Surrogate-model predictions.

ML-r2SCAN+rVV10 run on ordered Mg0.5Cd0.5Te (space group Pmc2_1), 300 K finished: isotopically pure lattice thermal conductivity = 4.2 W/(m K)
ML-r2SCAN+rVV10 run on CsAsSe3 (space group R3m), 300 K finished: isotopically pure lattice thermal conductivity = 0.51 W/(m K)
ML-r2SCAN+U run on Y2SrWO6 (yttrium strontium tungsten oxide) (space group P2_1/c), 300 K finished: isotopically pure lattice thermal conductivity = 2.79 W/(m K)
ML-r2SCAN run on Ba2TaN3 (barium tantalum nitride) (space group Cmcm) finished: mean lattice thermal conductivity with one isotope of each element at 300 K by the Boltzmann equation in r2SCAN = 2.89 W/(m K)